Estimates, from a fitted model

For each compound: ML-estimated volume per atom [Å³ per atom]; ML-estimated formation energy [eV/atom]
Cs3WICl6 = 34 -1.68
trigonal Nb2CSe2 (#164) = 17.1 -0.89
TlPdHSO5 = 14.3 -1.19
CsK2Fe3P4BrO14 = 14.9 -2.32
Cu5Au3O9F = 12.2 -0.56
YTi2Al4 = 18.0 -0.48
Fe4Cu9Br2O18 = 11.8 -0.99
LuBr3 (lutetium tribromide) = 33 -2.12